Predictions of a model fitted to DFT for known or invented materials

Calculations on the In<sub>0.5</sub>Ga<sub>0.5</sub>Sb/In<sub>0.875</sub>Al<sub>0.125</sub>As heterojunction on a (001) GaSb substrate with ML-HSE06 with spin–orbit coupling (remark: this method failed a lab check) yield a valence band offset E<sub>v</sub>(first layer) − E<sub>v</sub>(second layer) of 0.77 eV. Calculations on Sr0.5Ca0.5TiO3/LaScO3 on K0.5Na0.5NbO3(001) with an ML model of a dielectric-dependent hybrid with spin–orbit coupling (remark: this method failed a lab check) yield a valence band offset E<sub>v</sub>(first layer) − E<sub>v</sub>(second layer) of 0.12 eV. Calculations on TiAl<sub>5</sub>Pd<sub>7</sub>Rh<sub>3</sub>W<sub>3</sub> (P4mm) with ML-r2SCAN meta-GGA yield an enthalpy of formation of -0.64 eV/atom. With an ML model of a calculation of effective masses (r2SCAN on HSE06's structure, without spin-orbit coupling), we obtain for Sc<sub>2</sub>Tl<sub>3</sub>InP<sub>6</sub> (I-42d) a mean hole effective mass m<sub>h</sub>* of 0.70 m0. With ML-r2SCAN+rVV10, we obtain for amorphous Te<sub>0.74</sub>S<sub>0.17</sub>P<sub>0.05</sub>Si<sub>0.04</sub> (remark: a learned potential made the glass) a ΔE<sub>form</sub> of 0.06 eV/atom. Calculations on F vacancy in RbAu2F7 (C2/c) with ML-DD-RSH-CAM (remark: further charges may be stable) yield an acceptor level (0/-1) above E<sub>v</sub> of 5.97 eV. With ML-r2SCAN meta-GGA, we obtain for Sr<sub>5</sub>Al<sub>8</sub>In<sub>4</sub>Cu<sub>4</sub> (R-3) an incompressibility of 53 GPa. With ML-r2SCAN meta-GGA, we obtain for Na<sub>6</sub>Lu<sub>8</sub>O<sub>12</sub>(O<sub>2</sub>)<sub>3</sub> (P2<sub>1</sub>/c) an enthalpy of formation of -2.82 eV/atom. Calculations on RbLiZrTe<sub>3</sub> (P2<sub>1</sub>/m) with ML-G0W0 with spin-orbit coupling yield a predicted E<sub>g</sub> of 1.21 eV. Calculations on LiAcVN3 (Cmcm) with ML-r2SCAN meta-GGA yield an incompressibility of 121 GPa. Calculations on amorphous Hf<sub>0.42</sub>Si<sub>0.39</sub>Al<sub>0.19</sub>O<sub>1.9</sub> with ML-r2SCAN+rVV10 (remark: a learned potential made the glass) yield a ΔE<sub>form</sub> of -3.30 eV/atom. Calculations on LaSbSe (P4/nmm) with ML-r2SCAN+rVV10 yield a predicted E<sub>g</sub> of 0.00 eV. With ML-r2SCAN meta-GGA, we obtain for YTiBi (P4/nmm) an enthalpy of formation of -0.61 eV/atom. Calculations on amorphous silicon niobium oxynitride (Nb/(Si+Nb) = 0.26, N/(N+O) = 0.62) with ML-r2SCAN+rVV10 (remark: a learned potential made the glass) yield a mass per unit volume of 3.58 g/cm3. Calculations on Zn<sub>3</sub>Fe<sub>2</sub>SiSe<sub>4</sub>S<sub>4</sub> (P-1) with ML-r2SCANh yield an enthalpy of formation of -0.71 eV/atom. Calculations on HgZnSn2P4 (I-42m) with ML-r2SCAN+rVV10 yield a shear modulus μ of 36.8 GPa. With ML-r2SCAN+rVV10, we obtain for the Cu(111)/single-layer PbI<sub>2</sub> contact an unrelaxed W<sub>sep</sub> of 0.42 J/m2. Calculations on Mn incorporated on the Mg sublattice in Mg<sub>3</sub>ZnO<sub>4</sub> (Pmmm) with ML-HSE06 hybrid DFT (remark: further charges may be stable) yield a donor level (+1/0) above E<sub>v</sub> of 2.05 eV. With ML-HSE06 hybrid DFT, we obtain for the triclinic CaGe<sub>2</sub>O<sub>5</sub>(100) surface (from the bulk band edges) an ionization potential of 8.39 eV. With ML-GGA-PBEsol, we obtain for Ba<sub>6</sub>RhPtAu (P-31c) an incompressibility of 19.0 GPa. With ML-r2SCAN meta-GGA, we obtain for the TiF<sub>4</sub>(101) surface (I4<sub>1</sub>/amd) a surface energy σ of 0.21 J/m2. Calculations on the TaN(110)/single-layer SnS contact with ML-r2SCAN+rVV10 with HSE06 band edges (remark: this method failed a lab check) yield a φ<sub>Bn</sub> of 1.06 eV. Calculations on P-43n Ag3PO4(110) on I-42d CuGaSe2(110) with ML-r2SCAN+rVV10 with HSE06 band edges yield a valence band offset E<sub>v</sub>(film) − E<sub>v</sub>(substrate) of -1.01 eV. With ML-HSE06 with spin–orbit coupling, we obtain for the Al<sub>0.0625</sub>Ga<sub>0.9375</sub>As/Zn<sub>0.375</sub>Cd<sub>0.5</sub>Mg<sub>0.125</sub>S heterojunction on a (001) GaAs substrate (remark: this method failed a lab check) a conduction band offset E<sub>c</sub>(second layer) − E<sub>c</sub>(first layer) of -0.26 eV. Calculations on TiTaSn (P4/nmm) with ML-r2SCAN meta-GGA yield a predicted E<sub>g</sub> of 0.00 eV. With ML-r2SCAN+U, we obtain for CdBaF<sub>4</sub> (P2<sub>1</sub>/c) (remark: without LO-TO splitting) a highest optical phonon frequency at Γ of 423 1/cm. Calculations on Se incorporated on the As sublattice in As<sub>2</sub>S<sub>3</sub> (P2<sub>1</sub>/c) with ML-r2SCAN+rVV10 with HSE06 band edges (remark: further charges may be stable) yield an acceptor level (0/-1) above E<sub>v</sub> of 1.52 eV. Calculations on a-SiO<sub>2</sub>/(Pm,Zr)O<sub>x</sub>/a-HfO<sub>2</sub> (interlayer with Pm:Zr = 50:50 and 3.6×10¹⁴ cations cm⁻²) with ML-r2SCAN meta-GGA (remark: a learned potential made the glass; this method failed a lab check; the HfO2 is largely crystalline) yield a threshold voltage shift of -0.329 V. Calculations on Fe<sub>3</sub>Co<sub>4</sub>Ni<sub>8</sub>Pt<sub>4</sub> (C2/m) with ML-r2SCAN meta-GGA yield an enthalpy of formation of -0.12 eV/atom. Calculations on Bi16O7SF32 (P1) with ML-r2SCAN meta-GGA yield an enthalpy of formation of -2.30 eV/atom. With ML-r2SCAN meta-GGA, we obtain for LiAlSiO<sub>4</sub> (Pnma) an incompressibility of 144 GPa. Calculations on a ScNi<sub>2</sub>Ga/AlN(10-10) stack with ML-r2SCAN with HSE06 band edges (remark: this method failed a lab check) yield a φ<sub>Bn</sub> of 2.51 eV.